Machine-learning estimates, not calculations

Task: estimate the estimated HSE06 hybrid DFT result for the (B_C–Sb_C) defect complex in 4H-carborundum (#186).
Answer: binding energy (positive if they attract) (B_C(-1) + Sb_C(+1) → B_C–Sb_C(0)) 0.63 eV

Q: What does ML-HSE06 hybrid DFT give for the (B_Al–Fe_Al) defect complex in theta-aluminium oxide?
A: The binding energy (positive if they attract) (B_Al(0) + Fe_Al(+1) → B_Al–Fe_Al(+1)) is 0.26 eV.

Task: estimate the ML-predicted HSE06 hybrid DFT result for In on Hf's site next to Li on Hf's site in monoclinic HfO2 (P21/c).
Answer: binding energy (positive if they attract) (In_Hf(-1) + Li_Hf(-1) → In_Hf–Li_Hf(-2)) 0.28 eV